Estimates, from a fitted model

# ML-estimated Debye temperature [K]
YHfPd | 208
ZrCuP2 | 423
Si1.01Ni4Sb10.99 | 258
SmCu2Si2 | 422
Zn0.13Mn0.87Te | 181
LuCo4Sb | 297
Fe2MgO2I2 | 220
ZrP1.9S0.1 | 498